orthorhombic LaScO₃ (Pnma) by ML-HSE06 => birefringence 0.038